Estimated by a model fitted to DFT

Compound, Symmetry, Case, Theory, Remark, Result
theta-Al2O3, C2/m, Nb_Al substitutional defect directly beside substitutional Sr on the Al site, ML-HSE06, shallow levels aren't counted, energy of the 0/-1 transition above the valence band top 4.81 eV
cubic InP, F-43m, first-neighbour pair formed by S on the P sublattice and Mo on the In sublattice, ML-estimated HSE06, shallow levels aren't counted, ε(+2/+1) − E_V 0.72 eV
cuprite Cu2O, -, nearest-neighbour configuration of Br on the O sublattice and a single B atom replacing Cu, surrogate HSE06, shallow levels aren't counted, transition level above valence band (0/-1) 1.82 eV
alpha-quartz SiO2, P3_221, defect pair of nitrogen at an interstitial site and vanadium at an interstitial site, ML-predicted DFT-HSE06, shallow levels aren't counted, (2-/-) defect level above the top of the valence band 7.68 eV
rutile SnO2, -, Ti_Sn substitutional defect with S on the O sublattice as its nearest neighbour, ML-estimated HSE06, shallow levels aren't counted, ε(+2/0) referenced to the valence band edge 1.52 eV
C, Fd-3m, substitutional As on the C site with Te substituting for C as its nearest neighbour, ML-estimated HSE06, shallow levels aren't counted, +1/0 thermodynamic level (from VBM) 3.67 eV
monoclinic HfO2, -, Se in place of one O atom paired with a H interstitial, ML-HSE06, shallow levels aren't counted, transition level for +1/-1 relative to the VBM 4.04 eV
β-Si3N4, -, Ga on Si's site next to Sn on Si's site, ML-predicted HSE06, shallow levels aren't counted, thermodynamic 0/-1 level above the valence band 0.64 eV